Machine-learning estimates for possibly hypothetical materials (not first-principles results).

Cr2N7Sr5 in P-1, #2, point defect P_Cr by ML-r2SCAN with HSE06 band edges (remark: further charges may be stable) → (+/0) defect level above the top of the valence band 0.85 eV
a-ScO1.09N0.27 on 4H-SiC by ML-r2SCAN with hybrid band edges (remark: a learned potential made the glass; this method failed a lab check) → CBO (insulator relative to the semiconductor) 0.17 eV
monolayer WSSe (S side down) on a Co(10-10) electrode by ML-r2SCAN+rVV10 → work of adhesion W_adh for rigid separation 1.12 J m⁻²
Ag3Ba6Nb3O24Si4 in Pnnm, #58 by ML-r2SCAN (remark: without LO-TO splitting) → highest Γ-point phonon frequency 1048 cm⁻¹
Cs2GeSe2S in C2/m by ML-r2SCAN and r2SCAN+rVV10 → static relative permittivity 6.7
Cu3Ga3S26Ti15 in R32, #155 by ML-r2SCAN (remark: without LO-TO splitting) → highest Γ-point phonon frequency 399 cm⁻¹
Zn(0001)–La2SiO5(−101) interface by ML-r2SCAN+rVV10 (remark: this method failed a lab check) → interface separation energy 0.70 J m⁻²
BL GaTe by ML-r2SCAN+rVV10 (remark: this method failed a lab check) → separation energy per unit area 0.232 J m⁻²
film of Nb4AlC3(0001) on TiO2(110) (P42/mnm) by ML-r2SCAN+rVV10 (remark: this method failed a lab check) → work of separation per unit area 2.39 J m⁻²
OsScZn in Imma, #74 by ML-HSE06 → predicted band gap Eg 0.00 eV
(111)-oriented Pt35S36Si surface in Pmm2, #25, from the bulk band edges by ML-r2SCAN → IP 5.52 eV
Sr2Ga2SiO7 in C2221 by ML-r2SCAN → predicted band gap Eg 4.20 eV
GdNbO4(110)/PbS(100) heterojunction by ML-r2SCAN+rVV10 with HSE06 band edges (remark: 4f levels left out) → valence band offset Ev(film) − Ev(substrate) -2.74 eV
amorphous 70B2O3-11.8P2O5-18.2SiO2 (mol%) by ML-r2SCAN+rVV10 (remark: a learned potential made the glass) → mass density ρm 2.06 g/cm³
solid solution of bromine in silver at a temperature of 600 K by ML-r2SCAN → segregation free energy at grain boundaries (ΔF_seg) -0.53 eV
LaFeO3 (lanthanum orthoferrite) in R3c, #161 by ML-r2SCAN+U → average linear thermal expansivity at T = 300 K 9.4 ×10⁻⁶ K⁻¹
Cu5InP in P4/mmm by ML-PBEsol → electrical resistivity at 300 K 8.4 uOhm cm
Ba3Y2Zn2PtO10 in C2/m by ML-r2SCAN+U → E_form -2.66 eV/atom
Ni3Al–a-ZrO2 interface by ML-r2SCAN (remark: a learned potential made the glass) → work of adhesion Wad for rigid separation 2.04 J m⁻²
Sc2CrBe2Ga in P4/mmm, (201) surface by ML-r2SCAN → E_vac − EF 3.81 eV
MoNb–a-HfO2 interface by ML-r2SCAN (remark: a learned potential made the glass; this method failed a lab check) → effective work function of the metal on the dielectric 3.78 eV
(170)-oriented Co2TiV surface in Cmcm, #63 by ML-r2SCAN → E_vac − EF 3.96 eV
HfP4Sc2Y in P2/m, #10 by ML-r2SCAN → K0 111 GPa
GaSb(110)/InSe(0001) (P63/mmc) heterojunction by ML-r2SCAN+rVV10 with HSE06 band edges → valence band offset Ev(film) − Ev(substrate) 1.06 eV
Ac3Bi2Ga3O21Zr4 in Ia-3d, #230, T = 300 K by ML-r2SCAN → κL (isotopically pure) 2.29 W/m·K
Ba4Ge3O10 in C2, #5 by ML-r2SCAN → electron effective mass 0.45 m_e
F6PdRb2 in P63mc, #186 by ML-r2SCAN (remark: without LO-TO splitting) → highest Γ-point phonon frequency 605 cm⁻¹
(100)-oriented Cl7Cs2O5Ta3 surface in C2/c, #15, from the bulk band edges by ML-HSE06 → IP 7.51 eV
C10H12Br4O in P21, #4, point defect Al_H, optimal growth conditions for forming the defect by ML-r2SCAN with HSE06 band edges (remark: further charges may be stable) → formation energy (EF = Eg/2) 4.52 eV
IrSi on H-terminated diamond(001) by ML-r2SCAN → interface energy per unit area 2.07 J m⁻²
Al2Co2O9Pt2 in Pbam, #55, point defect Si_Al, optimal growth conditions for forming the defect by ML-r2SCAN with HSE06 band edges (remark: further charges may be stable) → formation energy (EF = Eg/2) 1.27 eV
a-Lu2Hf2O7 on SiGe by ML-r2SCAN with hybrid band edges (remark: a learned potential made the glass; this method failed a lab check) → CBO (insulator relative to the semiconductor) 2.23 eV